(0 2 1)-oriented CaAc8Ir4 surface (space group #12)
functional: ML-RPBE
O adsorption energy (RPBE): -2.48 eV

(0 0 1)-oriented CaAl2CdO5 surface (space group #139)
functional: ML-r²SCAN+rVV10
E_vac − E_VBM: 5.04 eV

monolayer GaTe in contact with TiTe2
functional: ML-r²SCAN+rVV10
work per unit area to rigidly separate the interface: 0.24 J/m2

Ta2Nb2SnGeS2O10 (space group #9)
functional: ML-r²SCANh
remark: without LO-TO splitting
ω_max(Γ): 901 cm⁻¹

crystalline HfNbC2/amorphous Al2O3 interface
functional: ML-r²SCAN
remark: a learned potential made the glass; this method failed a lab check
WF_eff: 3.87 eV

tin (space group #141), Ni at infinite dilution
functional: ML-r²SCAN
solution energy relative to the elemental solute: 0.56 eV

amorphous In19Ge13S68
functional: ML-r²SCAN
remark: a learned potential made the glass
static dielectric constant: 10.6

TaAl5Ni15 (space group P4/mnc), Ni migration by the vacancy mechanism, path: the easiest
functional: ML-r²SCAN on a learned potential's paths
diffusion barrier: 1.20 eV

(3 1 0)-oriented anti-Th3P4-type Y4Sb3 surface
functional: ML-r²SCAN
E_surf: 1.00 J/m2

(1 0 0)-oriented Hf2Ti3Ge2O14 surface (space group #136)
functional: ML-r²SCAN
E_vac − E_VBM: 7.90 eV

tetragonal ZrSiS(001)/rhombohedral PrOF(0001) interface
functional: ML-r²SCAN+rVV10 with HSE06 band edges
remark: this method failed a lab check; 4f levels left out
Schottky barrier to the conduction band: 3.31 eV

amorphous Al0.74P0.16La0.1OxNy (N/(N+O) = 0.5)
functional: ML-r²SCAN+rVV10
remark: a learned potential made the glass
Young's modulus: 166 GPa

AlSb/In0.625Al0.375As0.8125P0.1875 on InAs(001)
functional: ML-HSE06 with spin–orbit coupling
remark: this method failed a lab check
valence-band edge of AlSb above that of In0.625Al0.375As0.8125P0.1875: 0.35 eV

Ca3Al4GaAs4P3 (space group C2), (10-1) surface, from the bulk band edges
functional: ML-r²SCAN
E_vac − E_VBM: 4.65 eV

Y2IrO5 (space group #9)
functional: ML-HSE06
predicted energy band gap: 1.28 eV

AlSb7O19 (space group #5), temperature: 300
functional: ML-r²SCAN
mean κ_lat at room temperature with no phonon–isotope scattering (r2SCAN phonon BTE): 12.5 W m-1 K-1

interface of ZnxCd1−xSe (x = 0.25) with Cd0.6875Mg0.3125Se0.9375Te0.0625 on Zn0.25Cd0.75Se(001)
functional: ML-HSE06 with spin–orbit coupling
remark: this method failed a lab check
valence-band edge of Zn0.25Cd0.75Se above that of Cd0.6875Mg0.3125Se0.9375Te0.0625: 0.05 eV

sodium orthogermanate (space group #2)
functional: ML-r²SCAN
formation energy per atom: -1.87 eV atom⁻¹

mercury selenide (space group #154), H_i
functional: an ML model of the study of a defect (r²SCAN, against HSE06's band edges)
remark: further charges may be stable
defect formation enthalpy at mid-gap EF under the growth conditions most favourable to the defect: 1.15 eV

HfPd5In2 (space group #164)
functional: ML-r²SCAN
predicted energy band gap: 0.00 eV

amorphous Si0.88Ti0.12OxNy (N/(N+O) = 0.32)
functional: ML-r²SCAN
remark: a learned potential made the glass
ΔEf: -2.24 eV atom⁻¹

(10-10)-oriented Ti9Ta7N24 surface (space group #148)
functional: ML-r²SCAN
work function: 5.31 eV

MgZn2TeSe2 (space group #1), Va_Mg, in the growth that favours it most
functional: ML-r²SCAN+rVV10 with HSE06 band edges
remark: further charges may be stable
ΔHf (EF = E_VBM + Eg/2): 1.28 eV

K2Mn2O3 (space group #14)
functional: ML-r²SCAN+U
predicted energy band gap: 1.65 eV